Surrogate-model predictions

We ran ML-estimated r2SCAN+rVV10 on ErMg (110) covered by ZrRh3 (110) and found that its work of separation is 4.4 J/m².